Estimates, from a fitted model

Columns: ML-estimated bandgap [eV]; ML-estimated heat conductivity [W/(cm K)]; ML-estimated energy of formation [eV/atom]
Ni0.67Cu0.33Fe2O4 (space group Fd-3m, No. 227), 1.82, 0.060, -1.6
CsYb(TeO3)2, 3.14, 0.0159, -2.0
In2Co(PO4)3, 3.36, 0.0325, -2.2
Cd3Te2Mo2WO16, 3.69, 0.0132, -1.7
Ti0.75Sn0.25O2, 3.19, 0.072, -2.9
ErAlGa3P5, 1.81, 0.0400, -0.72
EuHCl0.95I0.05, 2.32, 0.0206, -1.8
InAlSb2, 1.09, 0.070, -0.21